Estimates, from a fitted model

# ML-estimated bandgap [eV]; ML-estimated modulus of compression [gigapascals]
Mg1.95Ca0.05TaN3: 2.54 168
In0.73Ga0.27As: 0.56 62
Rb3Co6ClO10 (R3m): 2.12 59
ErSI: 3.55 25.0
Hf0.99Cu0.01S2 (P-3m1): 1.99 38.5
CdTeBi0.005Sb0.005: 1.47 40.8
Na2Zn(SiSe3)2: 2.96 25.3
Al5SnSb3Te: 1.33 53
AsSe3Ge: 1.65 23.6
Cd0.99B0.01Sb0.01Te0.99: 1.46 41.5
Cs1.26K0.74NaBiCl6: 3.30 17.8
LaLu6PO13: 5.76 159
Bi25InO39: 3.02 60
Zn0.68Ni0.32Ga2Se4: 2.01 46.5
Ca3Pr2V2Te2O15: 3.16 68
Yb2ZnS4: 2.57 73
Rb3La3NdBrO7: 4.53 62
Na0.4K0.6Ag2PS4: 2.89 43.2
Tl0.3H1.7: 5.29 9.3
Pd3TeO6: 1.34 157
Sm2CdSe4: 1.82 61
RbFeCr2O8: 1.52 31.5
SrGePbO4: 3.79 65
PrCuGeS4 (P2_1): 2.37 51
KSmGeO4: 5.22 80
Cs2Ti2CdO6: 3.83 61
NiP2S4: 1.50 27.2
Sm9MgIn4AsS19: 2.24 71
Sr3Cu2Ge2Se8: 1.80 41.1
Al2Ag2Bi2H8O3: 2.06 30.9
GaN0.9999C0.0001: 3.37 207
NaYb(WO4)2: 4.22 118